## ZnO (space group P63mc, No. 186), silver replacing zinc (Ag_Zn)
ML-r2SCAN meta-GGA results
remark: further charges may be stable
transition level above valence band (+1/0): 0.55 eV

## Ti2Ni9Pd4Pt3 (space group R3m)
ML-r2SCAN meta-GGA results
bulk modulus: 211 GPa

## Nb3SeBr7 (space group P3m1, No. 156), hydrogen at an interstitial site (H_i)
ML-HSE06 hybrid DFT results
remark: further charges may be stable
transition level above valence band (0/-1): 1.33 eV

## amorphous (SiO2)0.667(La2O3)0.233(Al2O3)0.1
ML-r2SCAN meta-GGA results
remark: a learned potential made the glass
estimated gap with tail states: 4.50 eV

## Hf2ZrAs2 (space group P63/mmc, No. 194)
ML-r2SCAN meta-GGA results
estimated band gap: 0.00 eV

## amorphous Al10Ge32Te5Se53 (at.%)
an ML model of a learned potential results
density: 4.39 g/cm³

## amorphous Ca50Zr23Sn22Ga5 oxide
ML-r2SCAN meta-GGA results
remark: a learned potential made the glass
static dielectric constant: 15.5

## Fm-3m Pd (100)/I4/mmm BaO2 (110) stack
ML-r²SCAN+rVV10 with HSE06 band edges results
remark: this method failed a lab check
electron barrier: 1.76 eV

## SrRh2Ga3 (space group P6/mmm)
ML-r2SCAN meta-GGA results
plasma frequency: 4.53 eV

## Fe (110) on MgGa2O4 (001)
ML-r²SCAN+rVV10 with HSE06 band edges results
electron barrier: 1.36 eV

## Al8V3Fe3Cu4 (space group P1, No. 1)
ML-r2SCAN meta-GGA results
bulk modulus: 126 GPa

## ZnGa2SiAs4 (space group I-42m), Hf on Zn's site
ML-r²SCAN with HSE06 band edges results
remark: further charges may be stable
transition level above valence band (+1/0): 1.36 eV

## NbSnO4F (space group C2/m)
ML-r2SCAN meta-GGA results
hole mass: 4.4 m_e

## Si3Rh (space group Fm-3m, No. 225), neutral vacancy on the rhodium sublattice (V_Rh), Rh-rich conditions
ML-r2SCAN meta-GGA results
formation energy: 2.69 eV

## PtSn2 on SiGe(001)
ML-r2SCAN meta-GGA results
interface energy: 0.67 J/m²

## ordered Sn0.5Si0.5 (space group P3121, No. 152), Sn_Si–Si_Sn double antisite, charge: 0
ML-r2SCAN meta-GGA results
energy to exchange two nearby atoms: 0.19 eV